Surrogate-model predictions

| Crystal | Space group | System | Method | Remark | Result |
|---|---|---|---|---|---|
| HfO2 | Pca21 | complex of a B atom occupying a Hf site and N in place of one O atom | surrogate HSE06 | shallow levels aren't counted | location of ε(-2/-3) above the valence band edge 5.59 eV |
| TiSi2 | Fddd | interstitial F diffusion, C54 | ML-r2SCAN | - | migration energy 0.9 eV |
| 2H-WSe2 | - | K_i defect and one C atom in place of a host Se atom on neighbouring sites | surrogate HSE06 | - | complex binding energy with E_F at the conduction band's bottom 1.15 eV |
| ZnTe | F-43m | interstitial He diffusion, zinc-blende, charge 0 | ML-predicted HSE06 | - | diffusion barrier 0.7 eV |